Machine-learning estimates, not calculations

We ran estimated r2SCAN+rVV10 on the hexagonal Re(10-10)/trigonal Ag₂F(10-10) interface and found that its work of separation is 2.55 J/m2.
When the trigonal Pr₂O₂Se(01-11)/orthorhombic Sb₂S₃(101) interface is calculated with estimated r2SCAN+rVV10, the work of separation is 0.61 J/m2.
When the rhombohedral Pt₂Te₃(0001)/hexagonal Sc₂O₂S(0001) interface is calculated with estimated r2SCAN+rVV10 (remark: this method failed a lab check: work of separation), the work of separation is 0.27 J/m2.
When the orthorhombic Cu₂MgSiS₄(110)/orthorhombic RuSb₂(010) interface is calculated with estimated r2SCAN+rVV10, the work of separation is 0.46 J/m2.
We ran estimated r2SCAN+rVV10 on Fm-3m ZrC(100) on C2/m TaSb2(001) and found that its work of separation is 2.92 J/m2.
When Re(0001) on K-ended KMgF3(001) (cubic perovskite structure) is calculated with estimated r2SCAN+rVV10 (remark: this method failed a lab check: a work of adhesion's change between two substrates), the work of separation is 0.29 J/m2.
When the cubic PdSb₂(100)/tetragonal Ta₂Se(001) interface is calculated with estimated r2SCAN+rVV10, the work of separation is 0.48 J/m2.
When the cubic NdSe(100)/hexagonal NbAu₂(10-11) interface is calculated with estimated r2SCAN+rVV10, the work of separation is 2.04 J/m2.
When the cubic Ba₃SnO(110)/cubic Cu(110) interface is calculated with estimated r2SCAN+rVV10, the work of separation is 1.31 J/m2.
We ran estimated r2SCAN+rVV10 on the cubic Ca(100)/rhombohedral La₄Ti₃O₁₂(10-14) interface (remark: this method failed a lab check: work of separation) and found that its work of separation is 1.38 J/m2.
When the cubic HoS(100)/hexagonal CuS(0001) interface is calculated with estimated r2SCAN+rVV10, the work of separation is 1.96 J/m2.
When AgMg(110)/Li-terminated γ-LiAlO2-structured LiAlO₂(101) is calculated with estimated r2SCAN+rVV10 (remark: this method failed a lab check: a work of adhesion's change between two substrates), the work of separation is 0.73 J/m2.
We ran estimated r2SCAN+rVV10 on the hexagonal Ti(10-10)/cubic SnF₃(110) interface (remark: this method failed a lab check: work of separation) and found that its work of separation is 3.8 J/m2.
We ran estimated r2SCAN+rVV10 on the hexagonal WC(10-10)/monoclinic Ni₅Ge₃(100) interface and found that its work of separation is 4.15 J/m2.
We ran estimated r2SCAN+rVV10 on the tetragonal MoSi₂(110)/InSe(0001) (P-6m2) interface (remark: this method failed a lab check: work of separation) and found that its work of separation is 0.62 J/m2.
When I4/mcm Zr2Ni(101) on P42/n Nb3Si(100) is calculated with estimated r2SCAN+rVV10, the work of separation is 3.81 J/m2.
When the hexagonal MoN(10-10)/hexagonal YSi₂(10-10) interface is calculated with estimated r2SCAN+rVV10, the work of separation is 2.66 J/m2.
We ran estimated r2SCAN+rVV10 on Fd-3m YRh2(110) on Ia-3 Dy2O3(110) (remark: this method failed a lab check: work of separation) and found that its work of separation is 2.06 J/m2.
When the cubic Ti₃InN(100)/tetragonal Nb₅Te₄(110) interface is calculated with estimated r2SCAN+rVV10, the work of separation is 1.6 J/m2.
We ran estimated r2SCAN+rVV10 on Pm-3m NiAl(110) on Cmcm YGe3(010) and found that its work of separation is 2.68 J/m2.
When Pt(111)/MnP-structured NiSi(111) is calculated with estimated r2SCAN+rVV10 (remark: this method has passed no lab check, and failed one on pairs that react), the work of separation is 4.1 J/m2.
We ran estimated r2SCAN+rVV10 on P-3m1 Ti2O(01-11) on P-1 Mg2V2O7(001) (remark: this method failed a lab check: work of separation) and found that its work of separation is 2.42 J/m2.
We ran estimated r2SCAN+rVV10 on the tetragonal TmOI(001)/orthorhombic FeP₂(101) interface and found that its work of separation is 0.63 J/m2.
We ran estimated r2SCAN+rVV10 on the hexagonal Pm(0001)/orthorhombic MoP₂(010) interface and found that its work of separation is 2.96 J/m2.
When the tetragonal Sn(100)/tetragonal Pt₂Si(112) interface is calculated with estimated r2SCAN+rVV10, the work of separation is 1.86 J/m2.
When the trigonal PtTe₂(0001)/cubic ErAs(100) interface is calculated with estimated r2SCAN+rVV10, the work of separation is 0.59 J/m2.
We ran estimated r2SCAN+rVV10 on the cubic Cu₁₅Si₄(100)/cubic ErSb(100) interface and found that its work of separation is 1.79 J/m2.
We ran estimated r2SCAN+rVV10 on the hexagonal Y₅Ge₃(0001)/cubic C(111) interface (remark: this method failed a lab check: work of separation) and found that its work of separation is 3.98 J/m2.
We ran estimated r2SCAN+rVV10 on the monoclinic YTaO₄(001)/cubic Ge(110) interface and found that its work of separation is 0.82 J/m2.
We ran estimated r2SCAN+rVV10 on the hexagonal Sr(0001)/cubic TiC(100) interface and found that its work of separation is 1.59 J/m2.
We ran estimated r2SCAN+rVV10 on I4/mcm Ta2Si(112) on Pm-3m YZn(110) and found that its work of separation is 3.24 J/m2.
When the orthorhombic Bi₂GeO₅(100)/tetragonal ZrO₂(100) interface is calculated with estimated r2SCAN+rVV10, the work of separation is 1.8 J/m2.